Estimates for ideal, clean interfaces

We ran surrogate r²SCAN+rVV10 on cubic KMgF3(100) grown on trigonal Pr2O2S(01-11) and found that its work of separation is 0.86 J/m².

When Fd-3m C(111) on R-3c InF3(0001) is calculated with surrogate r²SCAN+rVV10, the work of separation is 0.8 J/m².

When 6H SiC(0001)A grown on trigonal Li2CeN2(0001) is calculated with surrogate r²SCAN+rVV10, the work of separation is 2.18 J/m².

When MoSi2(101) (molybdenum disilicide structure) covered by In(101) is calculated with surrogate r²SCAN+rVV10 (remark: this method has passed no lab check, and failed one on pairs that react), the work of separation is 1.7 J/m².

We ran surrogate r²SCAN+rVV10 on tetragonal CoSn2(100) grown on cubic Ge(110) (remark: this method failed a lab check: work of separation) and found that its work of separation is 1.41 J/m².

When tetragonal Mo2B(001) grown on tetragonal BaTiO3(100) is calculated with surrogate r²SCAN+rVV10 (remark: this method failed a lab check: work of separation), the work of separation is 3.46 J/m².

We ran surrogate r²SCAN+rVV10 on hexagonal VP(10-10) grown on fluorite-type DyH2(111) and found that its work of separation is 1.9 J/m².

When α-SrTa2O6(100) grown on monoclinic ZrSe3(101) is calculated with surrogate r²SCAN+rVV10, the work of separation is 0.41 J/m².